Estimates, from a fitted model

For each compound: ML-estimated room-temperature thermal conductivity [W/m·K]; ML-estimated formation enthalpy [eV per atom]
TiPbO₂ (P4/nmm) 12.5 -2.3
GeBi₆As₄S₉ 0.57 -0.29
Mg₃CeSb₃ 2.30 -0.73
AgNdSO 1.81 -2.1
KTmTe2 2.00 -1.6
Tm3Al5O12 (Ia-3d) 9.0 -3.7
Ag₅KSe₃ 0.250 -0.37
AgCo0.4Sn1.6Se4 (Fd-3m) 0.53 -0.39